PbZrO$_{3}$(001) [Pbam]/CdSe(11-20) [P6$_{3}$mc] heterostructure
functional: ML-r²SCAN+rVV10 with HSE06 band edges
valence band step from CdSe to PbZrO$_{3}$: -1.01 eV

R-3m Sr3P2O8(01-12) on F-43m CdS(100), fit 2
functional: ML-r²SCAN+rVV10 with HSE06 band edges
valence band step from CdS to Sr$_{3}$P$_{2}$O$_{8}$: -1.90 eV

BaB$_{2}$Se$_{6}$(001) [Cmce]/Ag$_{2}$SO$_{4}$(011) [Fddd] heterostructure
functional: ML-r²SCAN+rVV10 with HSE06 band edges
valence band step from Ag$_{2}$SO$_{4}$ to BaB$_{2}$Se$_{6}$: 0.39 eV

P63/mmc MoSe2(0001) on Pnma Ca3SiO(110), fit 2
functional: ML-r²SCAN+rVV10 with HSE06 band edges
valence band step from Ca$_{3}$SiO to MoSe$_{2}$: -1.07 eV

GaP(110) [F-43m]/MgWO$_{4}$(110) [P2/c] heterostructure
functional: ML-r²SCAN+rVV10 with HSE06 band edges
valence band step from MgWO$_{4}$ to GaP: 3.38 eV

BaMg$_{2}$Bi$_{2}$(0001) [P-3m1]/HfPdSn(110) [F-43m] heterostructure
functional: ML-r²SCAN+rVV10 with HSE06 band edges
valence band step from HfPdSn to BaMg$_{2}$Bi$_{2}$: -0.10 eV

Na$_{3}$OCl(100) [Pm-3m]/ZnS(0001)A [P6$_{3}$mc] [4H polytype] heterostructure
functional: ML-r²SCAN+rVV10 with HSE06 band edges
valence band step from ZnS to Na$_{3}$OCl: -0.29 eV

CsGeI$_{3}$(11-20) [R3m]/SnO$_{2}$(110) [P4$_{2}$/mnm] heterostructure, coincidence cell 4
functional: ML-r²SCAN+rVV10 with HSE06 band edges
valence band step from SnO$_{2}$ to CsGeI$_{3}$: 3.32 eV

TiO$_{2}$(112) [I4$_{1}$/amd]/Ge$_{3}$N$_{4}$(10-10) [P31c] heterostructure
functional: ML-r²SCAN+rVV10 with HSE06 band edges
valence band step from Ge$_{3}$N$_{4}$ to TiO$_{2}$: -1.76 eV

PbS(110) [Fm-3m]/AlNbO$_{4}$(20-1) [C2/m] heterostructure
functional: ML-r²SCAN+rVV10 with HSE06 band edges
valence band step from AlNbO$_{4}$ to PbS: 2.43 eV

CuBr(110) [F-43m]/PbS(100) [Fm-3m] heterostructure
functional: ML-r²SCAN+rVV10 with HSE06 band edges
valence band step from PbS to CuBr: -0.34 eV

YF$_{3}$(101) [Pnma]/MoSe$_{2}$(0001) [P6$_{3}$/mmc] heterostructure
functional: ML-r²SCAN+rVV10 with HSE06 band edges
valence band step from MoSe$_{2}$ to YF$_{3}$: -5.43 eV

LaScO$_{3}$(001) [Pnma]/Ga$_{2}$O$_{3}$(0001) [R-3c] heterostructure
functional: ML-r²SCAN+rVV10 with HSE06 band edges
valence band step from Ga$_{2}$O$_{3}$ to LaScO$_{3}$: 0.62 eV

SrS(100) [Fm-3m]/Bi$_{12}$SiO$_{20}$(100) [I23] heterostructure
functional: ML-r²SCAN+rVV10 with HSE06 band edges
valence band step from Bi$_{12}$SiO$_{20}$ to SrS: 0.90 eV

KMnF$_{3}$(100) [Pm-3m]/PtS$_{2}$(0001) [P-3m1] heterostructure
functional: ML-r²SCAN+rVV10 with HSE06 band edges
valence band step from PtS$_{2}$ to KMnF$_{3}$: -0.47 eV

Ba$_{2}$ZnSb$_{2}$(110) [Ibam]/BaSnO$_{3}$(100) [Pm-3m] heterostructure
functional: ML-r²SCAN+rVV10 with HSE06 band edges
valence band step from BaSnO$_{3}$ to Ba$_{2}$ZnSb$_{2}$: 3.22 eV